Estimates, from a fitted model

# ML-estimated bulk modulus B [GPa]; ML-estimated Debye temperature Θ_D [K]; ML-estimated thermal conductivity [W m⁻¹ K⁻¹]; ML-estimated isotropic shear modulus [GPa]; ML-estimated formation enthalpy [eV/atom]
ZrSnO4: 199 551 11.7 90 -2.90
TiMnGe: 130 448 7.1 76 -0.56
NbIrFe (space group F-43m): 265 366 12.0 118 -0.35
Dy3TeAs3O14: 112 381 2.96 46.3 -2.44
CaGe2Ru: 89 297 7.1 44.1 -0.55
ErSb2Cu: 75 210 21.1 28.1 -0.65
EuCo2Au2: 90 195 17.8 35.9 -0.28
HfSnS: 120 321 22.0 65 -1.12
GdZnO3: 153 400 3.75 61 -2.73
Ta2InC: 206 344 30.4 101 -0.44
BO2: 15.8 374 11.0 15.1 -1.97
Zr3SmLiSi4: 109 440 13.7 75 -0.82
CrP0.3Sb0.7: 97 362 4.89 64 -0.18
Na0.95Li0.05: 7.0 163 105 2.21 0.00
Cl0.8Br0.2: 6.9 142 1.10 4.33 -0.13
SrBa(SiO3)2: 77 414 1.63 41.5 -3.38
CsO3: 15.9 152 0.85 6.2 -0.68
HgS0.8Se0.2 (space group F-43m): 60 156 0.89 15.6 -0.22
AlSAg: 61 265 1.41 24.9 -0.59
Co2O3: 236 619 17.2 113 -1.27
PtSnTe: 127 260 4.07 55 -0.59
C23.8O0.2H12: 12.8 326 7.4 6.9 0.08
As4PH4IO6 (space group P6/mmm): 19.6 214 1.70 10.6 -0.97
Pr3InO6: 136 365 2.81 53 -3.27